Properties predicted by machine learning for known or invented materials (not simulated directly)

With ML-DFT (r2SCAN), we obtain for Hf2F2CoIrAu2 (space group P-4m2) a formation enthalpy of -1.37 eV atom⁻¹.
Calculations on Sr3CaB8O16 (space group Pba2) with ML-r²SCAN+D4 yield a formation enthalpy of -2.95 eV atom⁻¹.
Calculations on ordered Ta2.5Nb0.5Rh (space group P-4m2) with ML-DFT (r2SCAN) yield a formation enthalpy of -0.36 eV atom⁻¹.
Calculations on Cs4BaCl6 (space group R-3c) with ML-r²SCAN+rVV10 yield a formation enthalpy of -2.49 eV atom⁻¹.
With ML-r²SCAN+rVV10, we obtain for AlSi2P3F20 (space group C2) a formation enthalpy of -3.00 eV atom⁻¹.
Calculations on Ti5CS4 (space group R-3m) with ML-DFT (r2SCAN) yield a formation enthalpy of -1.49 eV atom⁻¹.
Calculations on CaAu2F8 (space group P4/mcc) with ML-optB86b-vdW yield a formation enthalpy of -1.94 eV atom⁻¹.
With ML-DFT (r2SCAN), we obtain for Tl2Zn3S4 (space group Ibam) a formation enthalpy of -0.73 eV atom⁻¹.
With ML-DFT (PBEsol), we obtain for Bi3WRe5 (space group R-3m) a formation enthalpy of 0.26 eV atom⁻¹.
Calculations on MgAl2(PO4)3 (space group Cc) with ML-DFT (r2SCAN) yield a formation enthalpy of -2.68 eV atom⁻¹.
With ML-DFT (r2SCAN), we obtain for Ba2VMoO6 (space group Fm-3m) a formation enthalpy of -2.82 eV atom⁻¹.
Calculations on LaAg3Sn2 (space group P6/mmm) with ML-r²SCAN+rVV10 yield a formation enthalpy of -0.27 eV atom⁻¹.
Calculations on MgSc4Al4Ga5Ag16 (space group Amm2) with ML-DFT (r2SCAN) yield a formation enthalpy of -0.21 eV atom⁻¹.
Calculations on Sr2Ta2VS8 (space group Pnma) with ML-DFT (r2SCAN) yield a formation enthalpy of -1.59 eV atom⁻¹.
Calculations on Mg2VPt4Ge3 (space group P-4m2) with ML-DFT (r2SCAN) yield a formation enthalpy of -0.57 eV atom⁻¹.
With ML-r²SCAN+rVV10, we obtain for MgY2O6 (space group Pm-3) a formation enthalpy of -2.63 eV atom⁻¹.